Estimates, from a fitted model

Columns: ML-estimated band gap [eV]; ML-estimated point of fusion [K]; ML-estimated thermal conductivity κ [W m⁻¹ K⁻¹]; ML-estimated volume per atom [Å^3]
In0.95Al0.05P | 1.5 1300 19 25.1
KEu0.98Co0.02SiS4 | 1.7 1200 1.4 24.8
Ge0.06Te0.09Pb0.94Se0.91 | 0.23 1200 1.0 28.9
CdIn4As4Se | 0.50 1200 4.5 28.0
CsY(TeSe3)2 | 1.3 920 0.54 31.7
K2Re0.9Sb0.1H9 | 5.2 600 1.9 12.52
PNb0.05N0.95S | 2.7 920 9 18.65
Sr3FeIO4 | 2.1 1700 2.4 18.32
Al2S2.85O0.15 | 3.9 1400 2.7 18.25
Tl4Ti3Se14 | 1.0 860 0.59 26.5
Y2PbS4 | 2.0 1700 1.4 23.8
K2S0.98O0.02 | 2.1 1200 3.2 33.4
PSCl | 3.1 400 2.7 25.1
TeBr4 | 2.4 450 0.54 35.4
SmBSb1.25Ta0.75O8 | 3.8 1700 2.9 12.41
K7Cl3O2 | 3.2 900 1.5 27.7